Surrogate-model predictions.

AgTeSn (space group No. 129)
functional: ML-DFT-r2SCAN
Im ε_inter at ħω = 1 eV: 11.2

Ca₂ZnGe₃ (space group No. 69)
functional: ML-DFT-r2SCAN
Im ε_inter at ħω = 1 eV: 15.9

Ti₅Ta₇C₈ (space group No. 160)
functional: ML-DFT-r2SCAN
Im ε_inter at ħω = 1 eV: 32.2

Rh₄Ga₃Ge (space group No. 8)
functional: ML-DFT-r2SCAN
Im ε_inter at ħω = 1 eV: 21.9